Learned estimates of DFT results:

Within ML-r2SCAN+rVV10, Li(110) on SrVO3(110) (cubic perovskite structure) (remark: this method failed a lab check) is found to have a work of separation of 1.90 J/m².

Within ML-DFT-PBEsol, Ti₁₁N₂₀ (P4/mmm) is found to have an energy of formation of -1.22 eV/atom.

Ti₅CoPd₄(111) (Pmm2) was studied in ML-DFT-r2SCAN, where its work function equals 3.95 eV.

TaRh₂Ni(110) (Fm-3m) was studied in ML-DFT-r2SCAN, where its adsorption energy of CH3 by r2SCAN equals 0.01 eV.